Estimates, from a fitted model

Each compound, then its ML-estimated elastic constant c44 [GPa]
MgNaNdSb2, 25.1
Mo5GeB2, 163
Na9Te3NO15, 30.0
N1.6P0.4, 9.4
CdGaSnSb3, 27.2
Ba0.94Sr0.06F2, 24.1
Nd4.24CoPb0.76 (#216), 20.8
Fe0.8Mn0.2, 129
K2NiIn4Au8, 22.7
SeTiV, 69
Ta0.762Ga0.2P1.8, 88
Pr2In3P5, 36.7
Cu0.83Au0.17, 66
NbGe, 92
Eu0.05Sm0.95VO4 (#141), 43.6
Ru0.06Fe1.94As, 32.1